Estimates, from a fitted model

Columns: ML-estimated cell parameter a [angstroms]; ML-estimated bulk modulus [GPa]; ML-estimated highest Raman-active frequency [wavenumbers]; ML-estimated thermal conductivity [W/(m K)]
C4H6SbN2IF6 (space group Pa-3): 10.19, 10.4, 3006, 1.1
Ag$_7$S$_4$ (space group P3m1, #156): 5.484, 64, 265, 0.43
TbZnPTe (space group R-3m): 4.166, 63, 295, 1.9
ZrRhGa (space group P$\bar{6}$2c, #190): 7.18, 151, 250, 7.7
GeNb$_4$S$_8$ (space group F$\bar{4}$3m, #216): 8.33, 83, 442, 2.2
Pr3AlAs (space group Pm-3m): 5.176, 60, 246, 12
Zn$_3$YPO$_7$ (space group P$\bar{6}$, #174): 8.97, 118, 1040, 2.3
Mn$_{2.95}$Ga$_{0.9}$Ge$_{0.1}$ (space group P6$_3$/mmc, #194): 5.508, 85, 269, 7.3
LaPd$_3$O$_4$ (space group Pm$\bar{3}$n, #223): 5.826, 185, 575, 5.6
Mn$_3$K$_{0.2}$Co$_{0.8}$N$_{0.88}$ (space group Pm$\bar{3}$m, #221): 4.139, 125, 581, 9
Ge$_{0.1395}$Zr$_{0.7905}$Se$_2$ (space group P$\bar{3}$m1, #164): 4.985, 41.1, 277, 2.1
GdNaO$_8$Se$_3$ (space group P3m1, #156): 8.38, 43.1, 857, 1.4
NdO$_{0.61}$F$_{0.39}$BiS$_2$ (space group P4/nmm, #129): 3.958, 70, 434, 1.5
Rb$_3$Na$_3$Sc$_2$F$_{12}$ (space group Ia$\bar{3}$d, #230): 10.21, 37.7, 548, 1.5
Ca$_{0.78}$Ge$_{0.22}$Se (space group Fm$\bar{3}$m, #225): 8.56, 52, 203, 1.7
VPt2S5 (space group I41/amd): 6.83, 34.3, 456, 6.3
Ge0.5Si0.5S2 (space group P3121): 5.557, 27.6, 544, 3.2
Al$_{1.044}$Ni$_{0.904}$Rh$_{0.0019}$Pt$_{0.0461}$ (space group Pm$\bar{3}$m, #221): 3.203, 160, 352, 57
Pt$_{0.22}$Re$_{0.78}$ (space group P6$_3$/mmc, #194): 3.130, 353, 189, 36
Ho$_2$Zr$_2$O$_7$ (space group Fd$\bar{3}$m, #227): 10.05, 170, 786, 1.9
Sm$_4$Mo$_2$S$_{11}$ (space group P4$_2$/n, #86): 8.59, 80, 424, 1.6
Cs$_2$RbLaCl$_6$ (space group Fm$\bar{3}$m, #225): 11.50, 15.4, 256, 0.69
cubic perovskite CsZnF$_3$: 4.313, 67, 364, 2.8
Mn$_3$Ir$_{0.1}$Co$_{0.9}$Si (space group P2$_1$3, #198): 6.78, 140, 395, 5.7
LaB$_3$C$_{15}$N$_9$Cl$_{15}$ (space group P6$_3$/m, #176): 11.75, 10.7, 2232, 2.3
Ba(MnSb$_3$)$_4$ (space group Im$\bar{3}$, #204): 9.13, 55, 194, 2.2
KRuC2 (space group P42/mmc): 4.799, 45.4, 1731, 9
Pt$_{0.91}$Mo$_{0.09}$Si$_2$ (space group P6$_3$/mmc, #194): 4.810, 176, 434, 18
CeCu0.49In1.51 (space group P6_3/mmc, no. 194): 5.593, 60, 182, 3.3
YGaSn (space group P$\bar{6}$2m, #189): 5.289, 67, 210, 16
Tl$_{0.95}$Zn$_{0.05}$Pd$_3$ (space group I4/mmm, #139): 4.038, 145, 197, 63
V$_2$P$_3$NO$_{12}$ (space group P6$_3$/m, #176): 9.12, 37.1, 1418, 2.6